Surrogate-model predictions

We ran ML-HSE06 on the Se_O-Zn_Al complex in alpha-Al2O3 and found that its binding energy (Fermi level at the valence band's top) is 1.62 eV.

When arsenic in place of one silicon atom next to an extra, interstitial chromium atom in 4H-SiC (P63mc) is calculated with surrogate HSE06, the equilibrium binding energy at the conduction band's bottom is 0.72 eV.

When Sn substituting for Hf beside Se replacing an O atom in monoclinic HfO2 (P21/c) is calculated with ML-estimated HSE06, the binding energy (positive if they attract) (Se_O(+8) + Sn_Hf(0) → Se_O–Sn_Hf(+8)) is -0.03 eV.

We ran estimated HSE06 on the Ca_Zr-In_Zr pair in baddeleyite (ZrO2) and found that its pair binding energy for a Fermi level at the conduction band's bottom is -0.27 eV.

When Zr on Si's site next to interstitial Li in β-Si3N4 (P63/m) is calculated with ML-predicted HSE06, the binding energy (positive if they attract) (Zr_Si(-1) + Li_i(+1) → Zr_Si–Li_i(0)) is 1.11 eV.

When the first-neighbour pair formed by one Zn atom in place of a host Si atom and Au substituting for Si in silicon is calculated with ML-predicted HSE06 (remark: shallow levels aren't counted), the transition level above valence band (0/-1) is 0.38 eV.

When a single Fe interstitial next to Nb at a site normally held by Ga in zinc-blende GaAs (F-43m) is calculated with surrogate HSE06 (remark: shallow levels aren't counted), the +2/+1 charge-state transition energy above the VBM is 0.39 eV.

We ran surrogate HSE06 on K at an interstitial site paired with substitutional P on the Si site at nearest-neighbour distance in low quartz (SiO2) and found that its binding energy in the neutral charge state is 3.98 eV.

When Sb at a site normally held by Ge in the first coordination shell of F on the Ge sublattice in α-Ge is calculated with ML-HSE06, the complex binding energy with E_F at the conduction band's bottom is 1.25 eV.